Predictions of a model fitted to DFT for possibly hypothetical materials (not first-principles results).

Mg<sub>6</sub>CoPd<sub>2</sub>(120) slab (Cmmm) / ML-DFT (r2SCAN) / H adsorption energy (r2SCAN): -0.59 eV
ScY<sub>2</sub>C<sub>2</sub>(0001) slab (P-3m1) / an ML model of the study of adsorption in HSE06+D4 (starting from r²SCAN's structures) / energy of adsorption of hydrogen from D4-corrected HSE06: -1.26 eV